Estimated by a model fitted to DFT

crystal  method  remark  separation work [J/m^2]
Sr3P2O8(0001) grown on BaO(100)  ML-estimated r2SCAN+rVV10  -  0.6
TeO2(101) grown on AgI(100)  ML-estimated r2SCAN+rVV10  -  0.4
BaPdS2(110) grown on RbLaO2(0001)  ML-estimated r2SCAN+rVV10  -  0.4
Ti2N(110) grown on Au(100)  ML-estimated r2SCAN+rVV10  -  4.4
LaZn5(11-21) grown on Pd2B(010)  ML-estimated r2SCAN+rVV10  -  2.9
PdGe(011) grown on HoMg(100)  ML-estimated r2SCAN+rVV10  -  3.1
DyH2(110) grown on Nb3Te(100)  ML-estimated r2SCAN+rVV10  -  2.3
Be(0001) grown on CuGaSe2(110)  ML-estimated r2SCAN+rVV10  this method failed a lab check: work of separation  0.9